Task: estimate the ML-DFT (r2SCAN) result for Hf$_{3}$Al$_{2}$O(201) surface in P4/mbm.
Answer: surface energy γ 1.7 J m⁻²

Task: estimate the ML-DFT (r2SCAN) result for Zn$_{8}$Sn$_{7}$GeAs$_{16}$(101) surface in I$\bar{4}$.
Answer: surface energy γ 0.7 J m⁻²

Q: What does ML-DFT (r2SCAN) give for Sr$_{28}$Sc$_{4}$Zn$_{8}$Pd$_{21}$Pt$_{2}$(001) surface in Pmm2?
A: The surface energy γ is 0.4 J m⁻².

Q: What does ML-r²SCAN+rVV10 give for the (051) surface of Ac4Ti2Sb2O13 in Imm2?
A: The surface energy γ is 1.0 J m⁻².